According to ML-HSE06 hybrid DFT, monoclinic As1 Bi1 Se3(10-1) surface (space group #12) (from the bulk band edges) has an ionization potential of 5.4 eV.
According to ML-r2SCAN+rVV10, Al2VTe4 (space group R-3m) has a hole mass of 3 m0.
According to ML-r2SCAN+rVV10, a TiAlN2(001) [rock salt (100)]/Nb3B4(001) stack (remark: this method failed a lab check) has an ideal work of separation of 3.7 J/m2.
According to ML-r2SCAN meta-GGA, the dilute limit of Sb doping in hexagonal Mo (space group #194) has a solution energy referenced to the solute's elemental chemical potential of 0.6 eV.
According to ML-r2SCAN on a learned potential's paths, F migration by the vacancy mechanism in ZnYbF6 (space group R-3) (charge: -1, path: the easiest) has a migration barrier of 0.5 eV.
According to ML-r2SCAN meta-GGA, tetragonal Ca2 Hg1 Sr1 (space group #86) has an estimated band-gap energy of 0.0 eV.
At the ML-r2SCAN+rVV10 with HSE06 band edges level, SnSe2(0001) with a MgSe(100) overlayer shows a VBO (MgSe − SnSe2) of 0.8 eV.
According to ML-HSE06 + spin-orbit coupling, an InAlAs (75% In)/InGaP (93.75% In) heterostructure, strained to In0.5Al0.5As (001) (remark: this method failed a lab check) has a CBO (In0.9375Ga0.0625P − In0.75Al0.25As) of 0.1 eV.
According to ML-r2SCAN+rVV10 with HSE06 band edges, fluorine at the selenium position in monoclinic B1 Se3 Tl3 (space group #11) (at the allowed chemical potentials that minimize its formation energy) (remark: further charges may be stable) has a formation energy with the Fermi level at midgap of 0.9 eV.
According to ML-r2SCAN+rVV10 on a learned potential's paths, vacancy-mediated yttrium self-diffusion in monoclinic Mn1 S10 Sr2 Ti1 Y3 (space group #15) (ion charge: 1, path: the easiest) has a migration barrier of 1.4 eV.
At the ML-r2SCAN, averaged at 300 K, over all directions level, triclinic B6 Ge1 O18 Pb3 Si2 (space group #2) shows a mean hole effective mass mh* of 3 m0.
According to ML-HSE06 + spin-orbit coupling, In0.1875Al0.5Ga0.3125As0.4375Sb0.5625/Al0.25Ga0.75Sb on GaSb(110) (remark: this method failed a lab check) has a VBO (In0.1875Al0.5Ga0.3125As0.4375Sb0.5625 − Al0.25Ga0.75Sb) of -0.3 eV.